ML-r²SCAN predicts that monoclinic SnTiCa2N4 (P2/m) has a hole effective mass mh* of 0.66 m_0.

ML-r2SCAN+rVV10 gives rhombohedral C8H8ClNO (R-3) a hole effective mass mh* of 7.8 m_0.

ML-r2SCAN+U predicts that Mg3Mn4Ni3O14 (I4cm) has a hole effective mass mh* of 6.0 m_0.

ML-r2SCAN+rVV10 gives Fe2SBr2 (Cmc21) a hole effective mass mh* of 9.5 m_0.

ML-r²SCAN predicts that triclinic Fe2MgSe4 (P-1) has a hole effective mass mh* of 1.31 m_0.

ML-r²SCAN predicts that triclinic TaCs2SbP4O16 (P1) has a hole effective mass mh* of 12.8 m_0.

ML-r2SCAN+rVV10 gives orthorhombic B3N3H2 (Pmmn) a hole effective mass mh* of 1.40 m_0.

ML-r2SCAN+rVV10 predicts that monoclinic germanium monophosphide (GeP) (C2/m) has a hole effective mass mh* of 0.39 m_0.

ML-r2SCAN+rVV10 predicts that monoclinic Hf3Pb2S8 (C2/m) has a hole effective mass mh* of 0.61 m_0.

ML-r2SCAN+rVV10 predicts that triclinic O11H15N5S (P-1) has a hole effective mass mh* of 19.3 m_0.

ML-r2SCAN+rVV10 predicts that triclinic C13H15CdI2N5 (P-1) has a hole effective mass mh* of 4.4 m_0.

ML-r2SCAN+rVV10 predicts that trigonal InScPbBr6 (P312) has a hole effective mass mh* of 1.28 m_0.

ML-r²SCAN predicts that YZnTaO6 (P-31c) has a hole effective mass mh* of 3.3 m_0.

ML-r²SCAN predicts that cubic GaIn26P27 (F-43m) has a hole effective mass mh* of 0.55 m_0.

ML-r2SCAN+rVV10 gives triclinic Sn30H38S12 (P-1) a hole effective mass mh* of 1.21 m_0.

ML-r2SCAN+rVV10 predicts that hexagonal Li5SbSe (P6_3/mmc) has a hole effective mass mh* of 0.57 m_0.

ML-r2SCAN+rVV10 gives K3Na3CeBi4Se3S8 (I-4m2) a hole effective mass mh* of 0.78 m_0.

ML-r2SCAN+U+rVV10 predicts that trigonal VYCsCl6 (P312) has a hole effective mass mh* of 46 m_0.

ML-r2SCAN+rVV10 gives monoclinic HfSc2K2Te6 (C2/m) a hole effective mass mh* of 0.35 m_0.

ML-r²SCAN gives cubic AlKH6Cl6O2 (Pa-3) a hole effective mass mh* of 8.9 m_0.

ML-r2SCAN+rVV10 predicts that rhombohedral NpCuCsS3 (R3m) has a hole effective mass mh* of 2.75 m_0.

ML-r2SCAN+rVV10 gives Cs3SbI (C2/m) a hole effective mass mh* of 2.39 m_0.

ML-r2SCAN+rVV10 predicts that monoclinic IrBi4SnCa10 (Pc) has a hole effective mass mh* of 1.25 m_0.

ML-r2SCAN+U gives triclinic V4As4Br8ClF3 (P-1) a hole effective mass mh* of 12.7 m_0.